# Approximate values from a learned model for materials that may not exist (not simulated directly)

According to ML-r2SCAN+rVV10, Sr4Sc4P4Ru2O7 (C2/m, #12) has a density of 4.82 g/cm³.

According to ML-DFT (r2SCAN), Ca2Sr7 (P-31m, #162) has a density of 2.28 g/cm³.

According to ML-DFT (r2SCAN), SrGaSn5 (P1, #1) has a density of 5.86 g/cm³.

At the ML-DFT (r2SCAN) level, Cs8Ta6S19 (I4/m, #87) shows a density of 4.26 g/cm³.

According to ML-DFT (r2SCAN), Ba2HoGaS5 (Cmc2_1, #36) has a density of 4.71 g/cm³.

According to ML-DFT (r2SCAN), Pt2CrSe4 (C2/m) has a density of 9.05 g/cm³.

According to ML-r2SCAN+rVV10, Ca3Pd2 (I4/mmm, #139) has a density of 4.40 g/cm³.

According to ML-DFT (r2SCAN), Au5MgS4 (Immm, #71) has a density of 8.96 g/cm³.

At the ML-vdW-DF-cx level, Ge11Se6S2O3 (P3_221, #154) shows a density of 4.70 g/cm³.

At the ML-DFT (r2SCAN) level, SrSc3As3 (P4/mmm, #123) shows a density of 4.23 g/cm³.

According to ML-HSEsol, Pb7CuIn24Te32 (Cm, #8) has a density of 6.22 g/cm³.

According to ML-DFT (r2SCAN), Sr2Au6Al3 (R-3m, #166) has a density of 10.4 g/cm³.

According to ML-DFT (r2SCAN), Ba5Li3La6Pd3Ru2 (P2/m, #10) has a density of 5.17 g/cm³.

At the ML-r2SCAN+rVV10 level, K2Pr3CuGa2TeS6 (P3m1) shows a density of 4.35 g/cm³.

At the ML-DFT (r2SCAN) level, ZrAlMg11 (C2/m, #12) shows a density of 2.30 g/cm³.

At the ML-r2SCAN+rVV10 level, AuZn2Bi (P2_1/m, #11) shows a density of 11.1 g/cm³.